Approximate values from a learned model for real and hypothetical materials (not simulated directly).

formula  method  remark  conduction band lineup (Al0.6875Ga0.3125As measured from GaAs0.3125P0.5Sb0.1875) [eV]
GaAs0.3125P0.5Sb0.1875/Al0.6875Ga0.3125As on GaAs(001)  ML-HSE06 with spin–orbit coupling  this method failed a lab check  -0.03